Please note that all values here are machine-learned estimates of the indicated method's results, not actual calculations or measurements. Some random noise has been added.

ML-estimated HSE06 predicts the pair binding energy for a single In atom replacing Mo and the Bi-on-Se substitution on neighbouring sites in monolayer MoSe2 (remark: all defects neutral) to be 1.1 eV.
Result for one Sc atom in an interstitial position in the interfacial region of ZrOs (relaxed from COD 1523503)/Si(001) (remark: an idealized interface), ML-estimated r2SCAN level, interfacial segregation energy: -2.50 eV.
Estimated relaxed adhesion energy (work per area to split the interface, minimized over which surface keeps the impurity) for the RuAl(110)/W2C(101) (ζ-Fe2N structure) stack with F at 11.8 atoms per nm² between the layers (remark: this method has passed no lab check, and failed one on pairs that react) (ML-estimated r2SCAN+rVV10): 0.77 J/m2.
In the ML-estimated HSE06 description of the H_i defect bound to a complex of one vacancy and two B on adjoining lattice sites in Ge (remark: all defects neutral), the interstitial-to-cluster binding energy is 2.92 eV.
Result for Al occupying one Ge site at the interface of Ge(111) with an overlayer of Sn (white tin) (remark: an idealized interface), ML-estimated r2SCAN level, minimum segregation energy (interface minus semiconductor interior, at the most favourable site): -0.3 eV.
Note that the ML-estimated r2SCAN impurity-modified work of separation for the Os(0001)-on-CaF2(111) (fluorite structure) interface carrying Ti at a dose of 9.0e14 cm^-2 (remark: not checked against measurements) is 1.3 J/m2.
Note that the ML-estimated HSE06 trap binding energy (last interstitial only, all species neutral, positive if trapped) for an interstitial N atom bound to the vacancy-centred GeV cluster in Si is 3.90 eV.
Density functional theory with ML-estimated HSE06 puts the defect binding energy (pair and separate parts all uncharged, positive means bound) for the first-neighbour pair formed by substitutional H on the Ge site and interstitial Zn in germanium at 3.43 eV.
Our ML-estimated r2SCAN estimate of the bulk-to-interface transfer energy (dopant energy at the best interface site minus that in the semiconductor) for the Pt interstitial at the Ir (fcc)/Si(111) interface (remark: an idealized interface) is about -2.33 eV.
